# Approximate values from a learned model for known or invented materials (not calculations)

ML-r2SCAN+rVV10 gives the (130) surface of BaGeS2 (Cmcm) a specific surface energy of 0.43 J/m2.